crystal	space group	system	method	remark	result
Ir<sub>2</sub>CoLa	Fm-3m, no. 225	-	ML-r2SCAN	-	resistivity ρ at 300 K 56 μΩ cm
Sm<sub>4</sub>CdSrPd<sub>2</sub>O<sub>12</sub>	P-1, no. 2	-	ML-HSE06	4f levels left out	estimated energy band gap 2.88 eV
β-Al0.5In0.25Ga1.25O3/β-AlIn0.25Ga0.75O3 on β-Al0.75Ga1.25O3(001)	-	-	an ML model of a dielectric-dependent hybrid + SOC	this method failed a lab check	band offset VBM(β-Al<sub>0.5</sub>In<sub>0.25</sub>Ga<sub>1.25</sub>O<sub>3</sub>) − VBM(β-AlIn<sub>0.25</sub>Ga<sub>0.75</sub>O<sub>3</sub>) 0.21 eV
TiO<sub>2</sub>(112) (I4<sub>1</sub>/amd) on a HfB<sub>2</sub>(0001) (P6/mmm) substrate	-	-	ML-r2SCAN+rVV10	this method failed a lab check	interface separation energy 3.22 J/m²
tricalcium arsenate	C2/m, no. 12	-	ML-r2SCAN	-	shear modulus μ 36.5 GPa
CsLiCeO<sub>3</sub>	Cmcm, no. 63	at 300 K	ML-r2SCAN+U	-	κ<sub>L</sub> (isotopically pure) 3.17 W m⁻¹ K⁻¹
Ba<sub>0.5</sub>Pb<sub>0.5</sub>HfO<sub>3</sub>/Sr<sub>0.5</sub>Pb<sub>0.5</sub>Zr<sub>0.25</sub>Sn<sub>0.75</sub>O<sub>3</sub> on a (001) Ba<sub>0.5</sub>Pb<sub>0.5</sub>TiO<sub>3</sub> substrate	-	-	an ML model of a dielectric-dependent hybrid + SOC	this method failed a lab check	band offset VBM(Ba<sub>0.5</sub>Pb<sub>0.5</sub>HfO<sub>3</sub>) − VBM(Sr<sub>0.5</sub>Pb<sub>0.5</sub>Zr<sub>0.25</sub>Sn<sub>0.75</sub>O<sub>3</sub>) 0.04 eV
a-SiO<sub>2</sub>/a-HfO<sub>2</sub> interface with P–Lu oxide interlayer (cation ratio 75:25)	-	-	ML-r2SCAN	a learned potential made the glass; this method failed a lab check; the HfO2 is largely crystalline	ΔV<sub>th</sub> -0.378 V
La<sub>0.5</sub>Y<sub>0.5</sub>GaO<sub>3</sub>/CaSn<sub>0.25</sub>Ti<sub>0.75</sub>O<sub>3</sub> on a (001) BaHf<sub>0.75</sub>Sn<sub>0.25</sub>O<sub>3</sub> substrate	-	-	an ML model of a dielectric-dependent hybrid + SOC	this method failed a lab check	band offset CBM(CaSn<sub>0.25</sub>Ti<sub>0.75</sub>O<sub>3</sub>) − CBM(La<sub>0.5</sub>Y<sub>0.5</sub>GaO<sub>3</sub>) -1.48 eV
C<sub>13</sub>H<sub>12</sub>As<sub>2</sub>O<sub>4</sub>	P2<sub>1</sub>, no. 4	-	ML-r2SCAN+rVV10	-	valence-band hole effective mass 7.6 mₑ
Si5As6O25	R3	O vacancy	ML-HSE06	further charges may be stable	(1+/0) donor level above the valence band 1.72 eV
Ag<sub>2</sub>BiO<sub>4</sub> (110)	I4<sub>1</sub>/a, no. 88	-	ML-r2SCAN	-	work function 5.58 eV